Estimated by a model fitted to DFT

[surrogate r²SCAN+rVV10] film of WN (10-12) on AgScSe2 (10-12) (remark: this method failed a lab check: work of separation): work of interfacial separation = 2.06 J m-2
[surrogate r²SCAN+rVV10] Cmcm ScGe(001) on P4/mmm MnPt(001): work of interfacial separation = 3.05 J m-2
[surrogate r²SCAN+rVV10] film of HfW2 (110) on MgTiO3 (01-12) (remark: this method failed a lab check: work of separation): work of interfacial separation = 2.33 J m-2
[surrogate r²SCAN+rVV10] Fd-3m YRh2(100) on P-3m1 SiTe2(01-11): work of interfacial separation = 2.73 J m-2
[surrogate r²SCAN+rVV10] I41/amd TiO2(101) on P63/mmc K3P(10-10): work of interfacial separation = 0.69 J m-2
[surrogate r²SCAN+rVV10] film of Li2CeP2 (0001) on ZnSe (111)A: work of interfacial separation = 0.87 J m-2
[surrogate r²SCAN+rVV10] P63/mcm Sc5Ge3(10-10) on Cc BiScO3(010) (remark: this method failed a lab check: work of separation): work of interfacial separation = 3.88 J m-2
[surrogate r²SCAN+rVV10] film of MnPd (001) on Ba2PbO4 (001) (remark: this method failed a lab check: work of separation): work of interfacial separation = 1.97 J m-2
[surrogate r²SCAN+rVV10] P4/mmm NbRu(101) on Pm-3n V3Si(100): work of interfacial separation = 4.77 J m-2
[surrogate r²SCAN+rVV10] K (110) coating on Nb2C (0001) (anti-CdI2 structure) (remark: this method has passed no lab check, and failed one on pairs that react): work of separation (WoS) = 0.97 J m-2
[surrogate r²SCAN+rVV10] I-43d Y2C3(100) on Pm-3m Ti3InN(100): work of interfacial separation = 2.98 J m-2
[surrogate r²SCAN+rVV10] film of HoHg (110) on LaH2 (111): work of interfacial separation = 1.53 J m-2
[surrogate r²SCAN+rVV10] film of Li (100) on BaHBr (001) (remark: this method failed a lab check: work of separation): work of interfacial separation = 0.24 J m-2
[surrogate r²SCAN+rVV10] R-3m PdCoO2(0001) on Fd-3m Ge(110) (remark: this method failed a lab check: work of separation): work of interfacial separation = 3.99 J m-2
[surrogate r²SCAN+rVV10] film of LuRh2 (110) on Li (110): work of interfacial separation = 2.51 J m-2
[surrogate r²SCAN+rVV10] P63/mmc ZrNi3(0001) on P63/mmc Mg(10-10): work of interfacial separation = 2.67 J m-2
[surrogate r²SCAN+rVV10] Pm-3m ScAl3(100) on P63/mmc Ti(10-10): work of interfacial separation = 3.76 J m-2
[surrogate r²SCAN+rVV10] Pnma CoB(210) on P4/mmm TiAl(110): work of interfacial separation = 4.3 J m-2
[surrogate r²SCAN+rVV10] film of ZrSiSe (001) on RbAlF4 (001) (remark: this method failed a lab check: work of separation): work of interfacial separation = 0.17 J m-2
[surrogate r²SCAN+rVV10] film of TaAs2 (10-1) on Ag2SiO3 (001) (remark: this method failed a lab check: work of separation): work of interfacial separation = 1.42 J m-2
[surrogate r²SCAN+rVV10] Pm-3m TmTl(110) on I41/amd TiO2(101) (remark: this method failed a lab check: work of separation): work of interfacial separation = 2.09 J m-2
[surrogate r²SCAN+rVV10] film of Ta2Ni (211) on Co2MnSi (111): work of interfacial separation = 5.15 J m-2
[surrogate r²SCAN+rVV10] film of Ti3O (10-10) on YAlO3 (110) (remark: this method failed a lab check: work of separation): work of interfacial separation = 2.36 J m-2
[surrogate r²SCAN+rVV10] Au (111) coating on Mo-terminated SrMoO3 (001) (cubic perovskite structure) (remark: this method has passed no lab check, and failed one on pairs that react): work of separation (WoS) = 1.59 J m-2